Estimates for ideal, clean interfaces

Q: What does surrogate r2SCAN+rVV10 give for bct In(101) on top of tetragonal TlInSe2(110) (remark: this method failed a lab check: work of separation)?
A: The work of separation W_sep is 0.65 J/m2.

Task: estimate the surrogate r2SCAN+rVV10 result for cubic La(110) on top of cubic TaN(100).
Answer: work of separation W_sep 2.35 J/m2

Task: estimate the surrogate r2SCAN+rVV10 result for P6/mmm LaGa2(0001) on R-3m MgB9N(0001) (remark: this method failed a lab check: work of separation).
Answer: work of separation W_sep 2.24 J/m2

Q: What does surrogate r2SCAN+rVV10 give for Fm-3m Cu(100) on P63/mmc TlInS2(10-10) (remark: this method failed a lab check: work of separation)?
A: The work of separation W_sep is 1.25 J/m2.

Task: estimate the surrogate r2SCAN+rVV10 result for hexagonal close-packed Os(10-10) on top of body-centered cubic Mo(100).
Answer: work of separation W_sep 5.91 J/m2

Task: estimate the surrogate r2SCAN+rVV10 result for t-ZrO2(001) on top of monoclinic HfZrO4(001) [ferroelectric hafnia (100)].
Answer: work of separation W_sep 3.43 J/m2

Task: estimate the surrogate r2SCAN+rVV10 result for cubic V3Ge(111) on top of L12 TmIn3(111).
Answer: work of separation W_sep 3.07 J/m2

Q: What does surrogate r2SCAN+rVV10 give for Pm-3n Mo3Si(100) on Fm-3m Tl2PtCl6(111) (remark: this method failed a lab check: work of separation)?
A: The work of separation W_sep is 1.69 J/m2.

Task: estimate the surrogate r2SCAN+rVV10 result for orthorhombic SrZnO2(101) on top of tetragonal Ca4Sb2O(001).
Answer: work of separation W_sep 1.01 J/m2

Q: What does surrogate r2SCAN+rVV10 give for hexagonal GaS(0001) on top of cubic ThO2(111)?
A: The work of separation W_sep is 0.38 J/m2.

Q: What does surrogate r2SCAN+rVV10 give for Ca(001) in contact with thortveitite-type Y2Si2O7(110) (remark: this method failed a lab check: a work of adhesion's change between two substrates)?
A: The work of separation W_sep is 1 J/m2.

Q: What does surrogate r2SCAN+rVV10 give for D0a Cu3Al(001) on top of cubic RuAl(100)?
A: The work of separation W_sep is 4.42 J/m2.